Rough figures, taken from calculations and perturbed at random.

For Fe migration by the interstitial mechanism in HfO2 (Pca21, polar orthorhombic, charge +3, unpaired electrons: 1) (remark: If the spin changes on the way, to 5 unpaired electrons, the barrier in r2SCAN could be as low as 2.20 eV; If the spin changes on the way, to 5 unpaired electrons, the barrier in HSE06 could be as low as 2.04 eV; If the spin changes on the way, to 3 unpaired electrons, the barrier in r2SCAN in the smaller cell could be as low as 2.30 eV), we find the approximate DFT (r2SCAN) upper bound on the migration barrier in the (0 1 0) plane to be about 3.8 eV.
If approximate dielectric-dependent hybrid+SOC is used for the CaZrO₃/SrHfO₃ interface, pseudomorphic on Sr₀.₅Ca₀.₅Zr₀.₇₅Sn₀.₂₅O₃(001), the resulting valence band offset (CaZrO₃ relative to SrHfO₃) is about 0.04 eV.
For the binding energy of the complex for neutral pair from neutral constituents (positive means attraction) for Al substituting for Ga complexed with In substituting for Ga (AlGa–InGa) in β-Ga₂O₃, the approximate hybrid DFT (HSE06) value is -0.1 eV.
At the approximate DFT (r2SCAN) level, the energy to transfer the dopant from the GaN interior to the interface for the In-on-Al or In-on-Ga substitutional defect at the interface of Al₀.₂₅Ga₀.₇₅N on (0001) GaN (2.85·10¹⁴ at./cm²) is about -0.07 eV.
For Sb substituting for Si on the film side of the interface between Si and amorphous Ti₀.₅₀Si₀.₅₀ (sample 1, site 9, coordinated by 6 Ti and 3 Si), the approximate HSE06+SOC ΦBn shift is about -0.1 eV.
The binding energy of the complex for neutral pair from neutral constituents (positive means attraction) for substitutional Al complexed with an interstitial Fe atom (Al_Si–Feᵢ) in diamond cubic Si, according to approximate hybrid DFT (HSE06), is 1.02 eV.
If approximate hybrid DFT (HSE06) is used for antisite C on the Si sublattice complexed with Cl substituting for C (CSi–ClC) in 4H-SiC (remark: C_Si–Cl_C can rearrange into a lower defect), the resulting binding energy of the complex for neutral pair from neutral constituents (positive means attraction) is about 2.4 eV.
For Ga substituting for Hf complexed with an interstitial H atom (Ga_Hf–Hᵢ) in monoclinic Hf1 O4 Zr1 (Pc, ordered alloy structure), approximate DFT (r2SCAN) gives the transition level (0/−2) above Ev as about 3.15 eV.
In approximate DFT (r2SCAN), the transition level (−1/−3) above Ev associated with Al substituting for Zr complexed with Mg substituting for Zr (AlZr–MgZr) in monoclinic ZrO₂ (P2₁/c) (remark: the host may rearrange around Al_Zr–Mg_Zr(-1)) is about 1.0 eV.
The migration barrier Em in the [0 1 0] direction for Al migration by the interstitial mechanism in YF3 (Pnma, orthorhombic, charge +1), according to approximate hybrid DFT (HSE06), is 0.6 eV.
In the approximate DFT (r2SCAN) description of C on Si's site next to P on Si's site in 3C-SiC (F-43m), the lowest calculated energy vs. the NN pair (charge +1, separation 4.36 Å) is about 0.10 eV.
The value we adopt for the approximate DFT (r2SCAN) conduction band offset (Si₀.₅Ge₀.₅ relative to Ge) of the Si₀.₅Ge₀.₅-on-Ge(001) heterojunction (remark: the alloy is an ordered stand-in) is about -0.23 eV.
With approximate hybrid DFT (HSE06), the energy of transfer from bulk Si₀.₇₅Ge₀.₂₅ to bulk silicon for N_Ge or N_Si at the interface between Si and the Si₀.₇₅Ge₀.₂₅(001) substrate (1.66·10¹⁴ at./cm²) (remark: another sort of site lies lower; the alloy is an ordered stand-in; a nearly equal site gives another shift) is -0.02 eV.
Using approximate hybrid DFT (HSE06), we find that the acceptor level (0/−1) above Ev for S substituting for O complexed with W substituting for Hf (SO–WHf) in monoclinic HfO₂ (remark: a level of S_O–W_Hf may be missing) is 4.41 eV.
For the valence band offset (CaSc₂O₄ relative to MnF₂) of MnF₂ (100) [P4₂/mnm] covered by CaSc₂O₄ (001) [Pnma], approximate r²SCAN+rVV10 with HSE06 band edges yields about -0.42 eV.
For a system consisting of S substituting for P complexed with Zn substituting for In (SP–ZnIn) in cubic InP (F-43m), the approximate hybrid DFT (HSE06) binding energy of the complex for neutral pair from neutral constituents (positive means attraction) is about 1.3 eV.
We report the approximate DFT (r2SCAN) single-vacancy formation energy for vacancy-mediated vanadium diffusion on the Mo sublattice in bcc Mo as 2.78 eV.
